Estimated by a model fitted to DFT

Task: estimate the ML-r2SCAN+rVV10 result for TiAl3(112)/t-HfO2(100) (remark: this method failed a lab check: work of separation).
Answer: work of separation 1.41 J/m²

Task: estimate the ML-r2SCAN+rVV10 result for LaInO3(100)/BaZrO3(110).
Answer: work of separation 2.75 J/m²

Task: estimate the ML-r2SCAN+rVV10 result for cubic La(111)/PrMg2(111).
Answer: work of separation 1.78 J/m²

Q: What does ML-r2SCAN+rVV10 give for Pm-3m TbHg(111) on P63/mmc Ta2GaC(0001)?
A: The work of separation is 3.26 J/m².

Q: What does ML-r2SCAN+rVV10 give for Bi(0001)/ZrTe2(0001)?
A: The work of separation is 0.37 J/m².

Task: estimate the ML-r2SCAN+rVV10 result for Zr3O(11-23)/Cu2CdSiTe4(001) (remark: this method failed a lab check: work of separation).
Answer: work of separation 2.24 J/m²

Task: estimate the ML-r2SCAN+rVV10 result for Tb(0001)/Ti2AlN(0001).
Answer: work of separation 3.14 J/m²

Q: What does ML-r2SCAN+rVV10 give for Ta5B6(010)/hexagonal CdSe(11-20) (remark: this method failed a lab check: work of separation)?
A: The work of separation is 1.23 J/m².